Estimated by a model fitted to DFT

1. Hf0.5Zr0.5O2 in hafnia's polar orthorhombic form, with Hf and Zr in alternate (001) planes, nearest-neighbor pair of a Re atom occupying a Zr site and Al on the Hf site: ML-HSE06 charge-neutral pair binding energy 2.9 eV
2. monoclinic ZrO2 [P21/c], vacant Zr site beside a Fe_Zr substitution: estimated HSE06 association energy for Fe_Zr(-1) + v_Zr(0) → Fe_Zr–v_Zr(-1) 0.44 eV
3. diamond cubic Si [Fd-3m], antimony at a silicon site paired with an extra, interstitial manganese atom: ML-HSE06 binding energy (positive if they attract) (Fermi level at mid-gap) -0.22 eV
4. monoclinic HfO2, one Be atom in place of a host Hf atom and Sc at a site normally held by Hf on neighbouring sites: ML-estimated HSE06 binding energy of the complex formed via Be_Hf(+1) + Sc_Hf(-1) → Be_Hf–Sc_Hf(0) 0.93 eV
5. wurtzite AlN, nearest-neighbor pair of interstitial K and Zr on the Al site: surrogate HSE06 fixed-charge binding energy for Zr_Al(0) + K_i(+1) → Zr_Al–K_i(+1) 0.38 eV
6. zinc-blende CdTe [F-43m], vacancy on the Cd site beside a N_Te substitution: surrogate HSE06 pair binding energy at total charge -3 -0.7 eV
7. 2H-WS2 [P63/mmc], Na_i defect next to a single Re atom replacing W: estimated HSE06 pair binding energy at total charge 0 0.44 eV
8. germanium, complex of the S_Ge substitutional defect and the O interstitial at nearest-neighbour separation: ML-predicted HSE06 binding energy associated with S_Ge(+1) + O_i(0) → S_Ge–O_i(+1) 0.47 eV
9. β-Ga2O3, substitutional Fe on the Ga site and a single Ti atom replacing Ga side by side: estimated HSE06 energy gain upon Fe_Ga(-1) + Ti_Ga(0) → Fe_Ga–Ti_Ga(-1) 0.04 eV
10. bulk hexagonal BN, nearest-neighbour configuration of Y substituting for B and the B vacancy: estimated HSE06 fixed-charge binding energy for Y_B(0) + v_B(-3) → Y_B–v_B(-3) 2.46 eV
11. SiGe, ordered as zinc blende (the real alloy is random), Au on Ge's site next to Ga on Si's site: ML-HSE06 defect-pair binding energy for Au_Ge(+1) + Ga_Si(-1) → Au_Ge–Ga_Si(0) 0.74 eV
12. wurtzite GaN, F on N's site next to S on N's site: ML-HSE06 binding energy (positive if they attract) (Fermi level at mid-gap) -0.79 eV
13. bulk 2H-MoS2, W_Mo-Fe_i pair: ML-estimated HSE06 binding energy for W_Mo(0) + Fe_i(+2) → W_Mo–Fe_i(+2) -0.04 eV
14. fluorite CeO2, empty O lattice site and one Cl atom in place of a host O atom on neighbouring sites: ML-predicted HSE06 stabilization energy of the pair in Cl_O(+1) + v_O(0) → Cl_O–v_O(+1) 0.3 eV
15. diamond, B on C's site next to Ga on C's site: surrogate HSE06 binding energy of the -1 complex 0.31 eV
16. wurtzite BeO [P63mc], single Li atom replacing Be adjacent to a single Si atom replacing O: ML-HSE06 charge-neutral pair binding energy 3.81 eV